However they are worded, all statements below give machine-learned estimates of the named method's results, not calculations or measurements. Some random noise has been added.

The ML-estimated HSE06 prediction for the association energy (energy released on pairing, with all species neutral) of the Cr interstitial immediately neighbouring the Mg_Ga substitutional defect in zinc-blende GaP is 2.5 eV.
According to ML-estimated HSE06, the binding energy for hexagonal La2O3 containing the Au_i defect and an interstitial Au atom as nearest neighbours (remark: all defects neutral) equals 2.5 eV.
Going by ML-estimated HSE06, the pair binding strength (energy by which the neutral pair lies below its separate neutral constituents) for the nearest-neighbour pair of the Li_i defect and interstitial W in orthorhombic Si2N2O should be about 0.8 eV.
Evaluating the pair binding energy (energy of the isolated neutral defects minus that of the neutral pair) for a pair of adjacent defects in zinc-blende BAs comprising Ca occupying one B site and the N_i defect with ML-estimated HSE06 gives 1.5 eV.
The neutral binding energy (referenced to the two isolated neutral defects, positive if pairing is favoured) that ML-estimated HSE06 assigns to C at an interstitial site immediately neighbouring Zn at an interstitial site in InP (F-43m) is about 1.78 eV.
Entry for the first-neighbour pair formed by P on the N sublattice and the Na interstitial in BN (P63/mmc): ML-estimated HSE06 pair binding energy (neutral charge states, negative if unbound) = about 1.3 eV.
ML-estimated HSE06 | zinc-blende ZnSe containing an interstitial C atom and one F atom in an interstitial position as nearest neighbours | neutral complex binding energy | 1.9 eV
Based on ML-estimated HSE06, the neutral-pair binding energy for the nearest-neighbour pair of an extra N atom between lattice sites and N at a site normally held by O in litharge-type SnO is estimated at 0.6 eV.
The pairwise binding energy for substitutional Cr on the Ga site adjacent to the Ga vacancy in Ga2O3 (C2/m) (remark: all defects neutral), according to ML-estimated HSE06, is 2.7 eV.
